| formula | space group | theory | result |
|---|---|---|---|
| monoclinic BiCaO3 | P21/c | ML-DFT (r2SCAN) | ε_inf 6.40 |
| monoclinic PbBaO2 | P21/c | ML-hybrid DFT (HSE06) | ε_inf 4.67 |
| cubic Ga2MgSe4 | Fd-3m | ML-DFT (r2SCAN) | optical dielectric constant calculated with r2SCAN 7.85 |
| rhombohedral BRhF6 | R-3 | ML-DFT (r2SCAN) | ε_inf 2.98 |
| Li2TiF6 | P42/mnm | ML-r2SCAN0 | ε_inf 2.17 |
| tetragonal CaZnO2 | I-42d | ML-DFT (r2SCAN) | ε_inf 3.55 |
| WMo2O6 | P-31m | ML-hybrid DFT (HSE06) | ε_inf 7.62 |
| monoclinic Ti2CrF9 | C2 | ML-hybrid DFT (HSE06) | ε_inf 2.39 |
| trigonal ThCs2F6 | P-3m1 | ML-DFT (r2SCAN) | ε_inf 2.29 |
| cubic Co3Zn4Mn9O16 | P-43m | ML-hybrid DFT (HSE06) | ε_inf 4.11 |
| cubic Bi2SeS2 | Pm-3n | ML-DFT (r2SCAN) | ε_inf 15.3 |
| monoclinic MoErCa2O6 | C2/c | ML-r2SCAN+U and HSE06 | ε_inf 4.27 |
| monoclinic Sn4Se3Te | Pm | ML-r2SCAN and r2SCAN+rVV10 | ε_inf 17.4 |
| triclinic Al3Ge6SbTe12 | P-1 | ML-DFT (r2SCAN) | optical dielectric constant calculated with r2SCAN 16.0 |
| monoclinic TiK2Si6O15 | P21 | ML-hybrid DFT (HSE06) | ε_inf 2.47 |
| Cu2MoS4 | Pm | ML-hybrid DFT (HSE06) | ε_inf 6.57 |